Estimated by a model fitted to DFT

| Formula | System | Theory | Pair binding energy (Mn_Hf(0) + N_O(+2) → Mn_Hf–N_O(+2)) [eV] |
|---|---|---|---|
| polar orthorhombic HfO2 | nearest-neighbor pair of N in place of one O atom and Mn replacing a Hf atom | ML-predicted HSE06 | 1.57 |